Properties predicted by machine learning (not calculations).

## rhombohedral GePtF₆ in R3̄
ML-DFT (r2SCAN) results
electronic permittivity by r2SCAN: 2.80

## oP₁₀-CrB₄ (100)/cubic InP (111)A junction, fit 3
ML-r2SCAN+rVV10 results
remark: this method failed a lab check
work of separation: 3.10 J/m²

## ErPt₃ contact on AlN (0001)
ML-r2SCAN with HSE06 band edges results
remark: this method failed a lab check; 4f levels left out
electron barrier: 2.90 eV

## orthorhombic TaCsB₂O₆ in Pmn2₁
ML-r2SCAN+rVV10 results
shear modulus: 33.3 GPa

## hexagonal SnFeC₆ in P6₃mc
ML-DFT (r2SCAN) results
shear modulus: 23.7 GPa

## O-terminated PtCoO₂ (011̄1)/Os (0001) interface
ML-r2SCAN+rVV10 results
remark: this method failed a lab check
work of separation: 2.83 J/m²

## tetragonal MoSnCrO₆ in P4₂nm, (110) facet
ML-r2SCAN+rVV10 results
ionization energy: 5.83 eV

## cubic VRh₃Te₄ in P4̄3m
ML-DFT (r2SCAN) results
electronic permittivity: 14.3

## monoclinic SrO₂C₂N₂ in C2/c, N vacancy (VN)
ML-DD-RSH-CAM results
remark: further charges may be stable
transition level above valence band (+1/0): 4.22 eV

## β-AlIn₀.₂₅Ga₀.₇₅O₃/β-Al₀.₅In₀.₂₅Ga₁.₂₅O₃ interface, coherently strained to (010)-oriented β-Al₀.₂₅Ga₁.₇₅O₃
an ML model of a dielectric-dependent hybrid + SOC results
remark: this method failed a lab check
hole barrier from the first layer into the second: -0.18 eV

## PtGe2 on In2AsP(110)
ML-DFT (r2SCAN) results
interface energy: 0.62 J/m²

## InAsP (P fraction 0.4375)/Al₀.₂₅In₀.₇₅Sb₀.₀₆₂₅P₀.₉₃₇₅ interface, coherently strained to (001)-oriented GaAs
ML-HSE06 + SOC results
remark: this method failed a lab check
hole barrier from the first layer into the second: 0.42 eV

## monoclinic CrAgCs₂S₄ in C2/c
ML-r2SCAN+rVV10 results
hole mass: 4.0 m_e

## monoclinic Ga₄Y₂Sr₆O₁₅ in C2, Mn at the Ga position (MnGa)
ML-r2SCAN with HSE06 band edges results
remark: further charges may be stable
transition level above valence band (+1/0): 2.60 eV

## amorphous Si62B20Na18 oxide
ML-r2SCAN with HSE06's shift results
remark: a learned potential made the glass; this method failed a lab check
estimated Tauc gap: 6.93 eV

## orthorhombic Ti₃Sm₄O₁₂ in Cmc2₁, at 300 K
ML-DFT (r2SCAN) results
isotopically pure lattice thermal conductivity: 2.29 W/(m K)

## trigonal IrScBiO₆ in P3̄1c, (21̄1̄2) facet, from the bulk band edges
ML-DFT (r2SCAN) results
ionization energy: 5.87 eV

## W2Si3As3TeS3 in P-6, Te vacancy
ML-hybrid DFT (HSE06) results
remark: further charges may be stable
transition level above valence band (0/-1): 1.09 eV

## GaAsSb (Sb fraction 0.9375)/AlGaAs (Al fraction 0.9375) interface, coherently strained to (001)-oriented In₀.₉₁₂₅Al₀.₀₈₇₅As
ML-HSE06 + SOC results
remark: this method failed a lab check
hole barrier from the first layer into the second: 0.87 eV

## triclinic GaFeMn₂O₆ in P1
ML-r2SCAN+U and PBEsol+U results
static dielectric constant: 20.1

## YIr contact on CdTe (110)
ML-DFT (r2SCAN) results
interface energy: -0.26 J/m²

## SnO₂-B₂O₃-GeO₂ glass (molar ratio 79.1:13:7.9)
ML-DFT (r2SCAN) results
remark: a learned potential made the glass
static dielectric constant: 12.3

## orthorhombic InY₂O₄Br in Cmcm
ML-r2SCAN+U results
mean electron effective mass: 0.43 m_e

## K2TeBr6 in P4/mnc
ML-r2SCAN+rVV10 results
mean electron effective mass: 0.60 m_e

## orthorhombic AlGaN₂ (100) [wurtzite (11-20)] covered by fcc Ag (110)
ML-r2SCAN+rVV10 with HSE06 band edges results
remark: this method failed a lab check
electron barrier: 1.99 eV

## La₀.₄₂Si₀.₂₉Hf₀.₂₉O₁.₁₁N₀.₄₅ glass
ML-r2SCAN with HSE06's shift results
remark: a learned potential made the glass; this method failed a lab check
estimated Tauc gap: 3.96 eV

## rhombohedral RbSmO₂ (101̄4)/orthorhombic Na₂PtO₂ (001)
ML-r2SCAN+rVV10 with HSE06 band edges results
remark: 4f levels left out
valence offset (film less substrate): -1.32 eV

## Cd2CaCoO6 in P21/c
ML-DFT (r2SCAN) results
estimated band gap: 0.42 eV

## trigonal Zr₂NaN₃ in P3̄m1, Zr vacancy hopping, ion charge: 3, path: the easiest
ML-HSE06 on a learned potential's paths results
migration barrier: 2.48 eV

## TaN-terminated ε-TaN-structured TaN (112̄1)/Pt (111) interface
ML-r2SCAN+rVV10 results
remark: this method failed a lab check
work of separation: 3.92 J/m²

## tetragonal SnPbO₄ in I4̄
ML-DFT (r2SCAN) results
static dielectric constant: 6.9

## tetragonal Al₅CaSi in P4/mmm
ML-DFT (r2SCAN) results
shear modulus: 37.6 GPa